According to ML-r²SCANh, orthorhombic BeTe4Zn3 (space group Amm2) (remark: without LO-TO splitting) has a highest-frequency Γ mode without LO–TO splitting of 441 1/cm.
At the ML-r²SCAN+U level, Ca3Mn16ZnO32 (space group P21/c) (remark: without LO-TO splitting) shows a highest-frequency Γ mode without LO–TO splitting of 714 1/cm.
At the ML-r2SCAN level, monoclinic C16GeHf7N32 (space group C2) (remark: without LO-TO splitting) shows a highest-frequency Γ mode without LO–TO splitting of 2538 1/cm.
At the ML-r2SCAN level, monoclinic Ba6Mn2S6Te4Zr (space group Cm) (remark: without LO-TO splitting) shows a highest-frequency Γ mode without LO–TO splitting of 328 1/cm.
At the ML-r2SCAN level, monoclinic Ba7Cd2Hf4O21Zn4 (space group C2/c) (remark: without LO-TO splitting) shows a highest-frequency Γ mode without LO–TO splitting of 728 1/cm.
According to ML-r²SCAN+rVV10, monoclinic F2HKMg (space group P2/m) (remark: without LO-TO splitting) has a highest-frequency Γ mode without LO–TO splitting of 1176 1/cm.
At the ML-PBE0 level, monoclinic O5PdSc2 (space group C2/c) (remark: without LO-TO splitting) shows a highest-frequency Γ mode without LO–TO splitting of 718 1/cm.
At the ML-r2SCAN level, monoclinic KLaSe4Si (space group P21) (remark: without LO-TO splitting) shows a highest-frequency Γ mode without LO–TO splitting of 453 1/cm.
At the ML-PBE0 level, Cs2PbF6 (space group P-31m) (remark: without LO-TO splitting) shows a highest-frequency Γ mode without LO–TO splitting of 505 1/cm.
At the ML-r²SCAN+rVV10 level, triclinic C12H10Cl2HgAs2O4 (space group P-1) (remark: without LO-TO splitting) shows a highest-frequency Γ mode without LO–TO splitting of 3216 1/cm.
According to ML-r2SCAN, La4Sc8Ti9O36 (space group I-4) (remark: without LO-TO splitting) has a highest-frequency Γ mode without LO–TO splitting of 783 1/cm.
At the ML-r2SCAN level, trigonal C7Mg6Na2O21 (space group P-3c1) (remark: without LO-TO splitting) shows a highest-frequency Γ mode without LO–TO splitting of 1548 1/cm.
According to ML-r²SCAN+rVV10, monoclinic yttrium sesquisulfide (Y2S3) (space group C2/m) (remark: without LO-TO splitting) has a highest-frequency Γ mode without LO–TO splitting of 327 1/cm.
According to ML-r2SCAN, H2InBS4 (space group I-4) (remark: without LO-TO splitting) has a highest-frequency Γ mode without LO–TO splitting of 2139 1/cm.
At the ML-r²SCAN+rVV10 level, rhombohedral Ag3Cs3P2 (space group R-3m) (remark: without LO-TO splitting) shows a highest-frequency Γ mode without LO–TO splitting of 321 1/cm.
At the ML-PBE0 level, triclinic BrF5Pb (space group P-1) (remark: without LO-TO splitting) shows a highest-frequency Γ mode without LO–TO splitting of 571 1/cm.
According to ML-r²SCAN+U, orthorhombic Fe2O12W3 (remark: without LO-TO splitting) has a highest-frequency Γ mode without LO–TO splitting of 1051 1/cm.
At the ML-r²SCAN+U level, orthorhombic MnO8Sb2Sn (space group Cmmm) (remark: without LO-TO splitting) shows a highest-frequency Γ mode without LO–TO splitting of 760 1/cm.
At the ML-r²SCAN0 level, triclinic Ca3O16Si6Zn (space group P1) (remark: without LO-TO splitting) shows a highest-frequency Γ mode without LO–TO splitting of 1162 1/cm.
At the ML-r2SCAN level, BrPt(SO4)2 (space group P-1) (remark: without LO-TO splitting) shows a highest-frequency Γ mode without LO–TO splitting of 1258 1/cm.
According to ML-r²SCAN+U, CuCrTiO4 (space group P63) (remark: without LO-TO splitting) has a highest-frequency Γ mode without LO–TO splitting of 731 1/cm.
According to ML-r2SCAN, Pr3Al2VPbWO14 (space group Cc) (remark: without LO-TO splitting) has a highest-frequency Γ mode without LO–TO splitting of 891 1/cm.
At the ML-r2SCAN level, Ca4SCl6 (space group P63mc) (remark: without LO-TO splitting) shows a highest-frequency Γ mode without LO–TO splitting of 311 1/cm.
At the ML-HSE06 level, monoclinic bismuth(III) phosphate (BiPO4) (space group C2/c) (remark: without LO-TO splitting) shows a highest-frequency Γ mode without LO–TO splitting of 1073 1/cm.